Surrogate-model predictions

Pm-3m SmRh(111) on Immm Ti3B4(001)
functional: ML-r²SCAN+rVV10
work of separation: 3.4 J/m²

Co2Si (001)/ZrPtGe (101)
functional: ML-r²SCAN+rVV10
work of separation: 3.55 J/m²